1. Cu(001) on ZrO2(111) (baddeleyite structure): ML-r2SCAN+rVV10 (remark: this method failed a lab check) work of separation 1.07 J/m²
2. tetragonal SiSe3O9 (P4/ncc): ML-HSE06, on the structure from r2SCAN+U electronic permittivity 3.03